Machine-learning estimates, not calculations

Compound  Functional  Remark  Work of separation [J m⁻²]
bcc W(100) grown on wurtzite CuI(10-10)  ML-predicted r²SCAN+rVV10  this method failed a lab check: work of separation  2.29
I41/amd YSi2(001) on P4/mmm Ba2Nb5O9(001)  ML-predicted r²SCAN+rVV10  -  1.25
In(101) grown on K2PdCl6(111)  ML-predicted r²SCAN+rVV10  this method failed a lab check: work of separation  0.68
YPt3(110) grown on Nb3S4(10-10)  ML-predicted r²SCAN+rVV10  -  2.47
TaAs2(20-1) grown on ZrGe(001)  ML-predicted r²SCAN+rVV10  -  2.01
Fe(110) grown on KZnF3(110)  ML-predicted r²SCAN+rVV10  this method failed a lab check: work of separation  1.07
Pnma Sr3GeO(010) on I-42m NiSi3P4(100)  ML-predicted r²SCAN+rVV10  -  1.42
LiPb(10-11) grown on SiC(100) (F-43m)  ML-predicted r²SCAN+rVV10  this method failed a lab check: work of separation  2.67
Fm-3m NdS(100) on Fm-3m Ar(100)  ML-predicted r²SCAN+rVV10  this method failed a lab check: work of separation  0.19
YNiSb(110) grown on La3TaO7(001)  ML-predicted r²SCAN+rVV10  -  1.49
ZrAl3(001) grown on Sc5Si3(10-10)  ML-predicted r²SCAN+rVV10  -  2.54
F-43m CdS(110) on I4/m Ba2CaWO6(110)  ML-predicted r²SCAN+rVV10  -  0.9
CuAu3(100) grown on IrGe(001)  ML-predicted r²SCAN+rVV10  -  2.71
Fm-3m PtIn2(111) on Pmmn Cu3Al(100)  ML-predicted r²SCAN+rVV10  -  1.87
Pna21 ZnCl2(100) on R-3m CaUO4(01-12)  ML-predicted r²SCAN+rVV10  -  0.84
Y(0001)/rock salt-type TaC(110)  ML-predicted r²SCAN+rVV10  this method has passed no lab check, and failed one on pairs that react  4.65
Sn(100)/Mo-terminated A15-type Mo3Si(110)  ML-predicted r²SCAN+rVV10  this method has passed no lab check, and failed one on pairs that react  3.09
Fm-3m Pt(110) on I4/mcm Nb5Si3(110)  ML-predicted r²SCAN+rVV10  -  5.49
Be(10-10) grown on Hf3Si2(100)  ML-predicted r²SCAN+rVV10  -  3.69
Ho(10-10) grown on Zr(10-11)  ML-predicted r²SCAN+rVV10  -  2.85
I4/mmm Pt2Si(100) on I4/mmm NbGa3(001)  ML-predicted r²SCAN+rVV10  -  3
ScSe(100) grown on Si2N2O(110)  ML-predicted r²SCAN+rVV10  this method failed a lab check: work of separation  1.57
VP(10-10) grown on LuNiSb(100)  ML-predicted r²SCAN+rVV10  this method failed a lab check: work of separation  2.43
Cu2ZnSnS4(100) grown on K2HgO2(001)  ML-predicted r²SCAN+rVV10  -  0.26